These calculated values have been blurred a little, so none is exact.

Q: What is the approximate r2SCAN+rVV10 with HSE06 band edges conduction band discontinuity ΔE$_{c}$ (positive if higher in MoTeS) for MoTeS on MoTe2? A: -0.63 eV.
Our approximate r2SCAN+rVV10 with HSE06 band edges estimate of the conduction band discontinuity ΔE$_{c}$ (positive if higher in BN) for the BN (110) (F$\bar{4}$3m)/Pr$_{2}$O$_{2}$Se (0001) (P$\bar{3}$m1) heterojunction (remark: 4f levels left out) is 1.73 eV.
Here the energy of segregation to the interface from within Si$_{0.75}$Ge$_{0.25}$ for interstitial H at the Si/Si$_{0.75}$Ge$_{0.25}$(001) interface (1.66×10¹⁴ per cm²) (remark: the alloy is an ordered stand-in) is given by approximate r²SCAN as -0.1 eV.
If approximate HSE06 is used for the (B$_{Si}$–B$_{Si}$) defect complex in HfSiO$_{4}$ (I4$_{1}$/amd) (remark: the host may rearrange around B_Si–B_Si(+1); a lower state of B_Si–B_Si(+1) may be missing; the host may rearrange around B_Si–B_Si(0)), the resulting metastable (0/+1) thermodynamic transition level above the valence band edge is 2.3 eV.
The approximate r2SCAN (VASP, on a learned potential's structure, cutoff ev: 450, mesh ang: 32, semicore: True) number for the segregation energy normalised per defect of a Ru (11$\bar{2}$2) grain boundary with C at interstitial site 1 and O at interstitial site 3 is -1.05 eV.
Property: complex binding energy for N$_{O}$ (q = +1) + Cu$_{i}$ (q = +2) ⇌ (N$_{O}$-Cu$_{i}$) (q = +3) (energy released on pairing); system: N on O's site next to interstitial Cu in α-Al2O3 (R-3c); approximate PBE0 value: about -0.2 eV.
If approximate HSE06 is used for Cl$_{i}$ diffusion in SiC (F$\bar{4}$3m, 3C, -1 charge state) (remark: At the lowest form or the saddle a carrier is only weakly bound, and spreads over much of the supercell), the resulting migration barrier for 3D diffusion is 1.39 eV.
For TiSi$_{2}$ (010) (Fddd) on an In$_{4}$Se$_{3}$ (010) (Pnnm) substrate (remark: this method failed a lab check: a barrier's change between two metals on one substrate), the barrier height Φ$_{Bp}$ expected from approximate r2SCAN+rVV10 with HSE06 band edges is about 0.8 eV.
In this work, the complex binding energy for neutral pair from neutral constituents (energy released on pairing) for Li on Be's site next to a vacancy of O in wurtzite BeO (P63mc) at the approximate HSE06 level is 4.22 eV.
Checked the approximate HSE06 metastable (+5/+6) thermodynamic transition level below the conduction band edge for Nb on Hf's site next to S on O's site in monoclinic HfO2 (P21/c) (remark: a level of Nb_Hf–S_O may be missing) and got 6.07 eV.
Applied to the (F$_{O}$–V$_{O}$) defect complex in tetragonal SnO, approximate HSE06 gives the complex binding energy for neutral pair from neutral constituents (energy released on pairing) as -0.4 eV.
Result for I4/mcm Fe2B(101) on P21/c HfO2(10-1) (remark: this method failed a lab check: a barrier's change between two metals on one substrate), approximate r2SCAN+rVV10 with HSE06 band edges level, barrier height Φ$_{Bn}$: about 1.73 eV.
The approximate HSE06 data give the ΔE$_{m}$ for migration in the (1 0 0) plane for S$_{i}$ diffusion in HfO$_{2}$ (P2$_{1}$/c, monoclinic, -2 charge state) (remark: r2SCAN's barrier changed by +0.62 eV from the smaller supercell to the larger, so it may not be converged in the cell's size; The r2SCAN search in 240 sites also met a path whose top is at only about 1.2 eV) as 1.35 eV.
With approximate r2SCAN+rVV10 with HSE06 band edges, the valence band discontinuity ΔE$_{v}$ (positive if higher in CsH) for Fm-3m CsH(100) on I41/a BaAu2O4(112) is about 1.04 eV.
The upper-bound migration barrier for 3D percolation for migration of the Ga$_{Ti}$–V$_{Ti}$ pair in TiO$_{2}$ (I4$_{1}$/amd, anatase, -5 charge state) (remark: The guest and the vacancy have formal charges of one sign, so they may repel, and be kept together only by the definition), according to approximate r²SCAN, is 2.3 eV.
In the case of the AgCoO$_{2}$ (0001) (P6$_{3}$/mmc)/Si$_{3}$N$_{4}$ (10$\bar{1}$0) (P6$_{3}$/m) heterojunction, the valence band discontinuity ΔE$_{v}$ (positive if higher in AgCoO$_{2}$) from approximate r2SCAN+rVV10 with HSE06 band edges is about 0.48 eV.
